Machine-learning estimates for known or invented materials.

| formula | functional | result |
|---|---|---|
| Bi₂Te₂Se(0001) deposited on RbLaO₂(0001) | ML-r2SCAN+rVV10 with HSE06 band edges | valence band offset (Bi₂Te₂Se relative to RbLaO₂) -0.4 eV |
| BaSnO₃(110) deposited on NaMgAs(001) | ML-r2SCAN+rVV10 with HSE06 band edges | valence band offset (BaSnO₃ relative to NaMgAs) -3.0 eV |
| cubic CdSe(111)A deposited on MgV₂O₆(001) | ML-r2SCAN+rVV10 with HSE06 band edges | valence band offset (CdSe relative to MgV₂O₆) 2.5 eV |
| SrIn₂P₂(0001) deposited on hexagonal CdSe(10-10) | ML-r2SCAN+rVV10 with HSE06 band edges | valence band offset (SrIn₂P₂ relative to CdSe) 1.2 eV |